Surrogate-model predictions

Task: estimate the ML-r2SCAN+rVV10 result for a film of niobium (100) (Im-3m) on yttrium phosphate (110) (I41/amd) (remark: this method failed a lab check: work of separation).
Answer: ideal work of separation 1.3 J/m2

Q: What does ML-r2SCAN+rVV10 give for a film of lanthanum (0001) (P63/mmc) on dimolybdenum boride (001) (I4/mcm)?
A: The ideal work of separation is 3 J/m2.